Estimated by a model fitted to DFT

When P63/mmc Ti(0001) on P21/m PbTi3O7(100) is calculated with ML-predicted r2SCAN+rVV10 (remark: this method failed a lab check: work of separation), the work per unit area to separate the interface into two free surfaces is 3.01 J/m².
When I41md TaAs(001) on I4/mcm Cr5B3(112) is calculated with ML-predicted r2SCAN+rVV10, the work per unit area to separate the interface into two free surfaces is 5.05 J/m².
We ran ML-predicted r2SCAN+rVV10 on P-31m Ta2N(10-10) on P6/mmm HfB2(0001) and found that its work per unit area to separate the interface into two free surfaces is 4.7 J/m².
When Sc₂C(0001) [P3̄m1] on HfS₂(0001) [P3̄m1] is calculated with ML-predicted r2SCAN+rVV10 (remark: this method failed a lab check: work of separation), the work per unit area to separate the interface into two free surfaces is 2.21 J/m².